Surrogate-model predictions

Within ML-predicted r2SCAN+rVV10, Pd$_4$S(100)/bcc W(111) is found to have an interfacial work of separation of 4.75 J/m2.
Within ML-predicted r2SCAN+rVV10, Sb(0001) on TaC(110) (rock salt structure) (remark: this method has passed no lab check, and failed one on pairs that react) is found to have an interfacial work of separation of 1.49 J/m2.
Within ML-predicted r2SCAN+rVV10, Li(110)/Bi(01$\bar{1}$2) is found to have an interfacial work of separation of 1.42 J/m2.
Within ML-predicted r2SCAN+rVV10, PdCu$_3$(110)/NiAs(10$\bar{1}$0) is found to have an interfacial work of separation of 2.64 J/m2.
Within ML-predicted r2SCAN+rVV10, ZrB$_{12}$(100)/CdCN$_2$(01$\bar{1}$2) (remark: this method failed a lab check: work of separation) is found to have an interfacial work of separation of 1.41 J/m2.
Within ML-predicted r2SCAN+rVV10, Ti$_2$GaC(0001)/NbAs(101) is found to have an interfacial work of separation of 3.82 J/m2.
I4/mcm Co2B(101) on P4/nmm ZrSiS(001) was studied in ML-predicted r2SCAN+rVV10, where its interfacial work of separation equals 1.58 J/m2.
Within ML-predicted r2SCAN+rVV10, I41/amd Mo2N(101) on Fm-3m GeTe(110) (remark: this method failed a lab check: work of separation) is found to have an interfacial work of separation of 2.7 J/m2.
Within ML-predicted r2SCAN+rVV10, Pnma TiSi(110) on Pm-3m BaZrO3(110) (remark: this method failed a lab check: work of separation) is found to have an interfacial work of separation of 1.85 J/m2.
VTc(111)/Ni$_3$Sn$_4$(001) was studied in ML-predicted r2SCAN+rVV10, where its interfacial work of separation equals 3.53 J/m2.
Within ML-predicted r2SCAN+rVV10, TaAs(103)/ZnSe(110) (remark: this method failed a lab check: work of separation) is found to have an interfacial work of separation of 0.41 J/m2.
Within ML-predicted r2SCAN+rVV10, TaSe$_3$(001)/GaF$_3$(01$\bar{1}$2) (remark: this method failed a lab check: work of separation) is found to have an interfacial work of separation of 0.22 J/m2.
Pt(110)/In$_2$Si$_2$O$_7$(110) was studied in ML-predicted r2SCAN+rVV10 (remark: this method failed a lab check: work of separation), where its interfacial work of separation equals 1.48 J/m2.
Within ML-predicted r2SCAN+rVV10, HfRu(110)/SiC$_2$N$_4$(111) (remark: this method failed a lab check: work of separation) is found to have an interfacial work of separation of 1.86 J/m2.
Within ML-predicted r2SCAN+rVV10, YPo(100)/HfW$_2$(110) is found to have an interfacial work of separation of 2.58 J/m2.
Within ML-predicted r2SCAN+rVV10, P4/mmm TiAlN2(001) [rock salt (100)] on P4/nmm PaAs2(001) is found to have an interfacial work of separation of 1.65 J/m2.